Machine-learning estimates.

Calculations on MnO(SO₄) in Pnma, orthorhombic with ML-r²SCAN+U yield a hole effective mass mp* of 2.33 mₑ.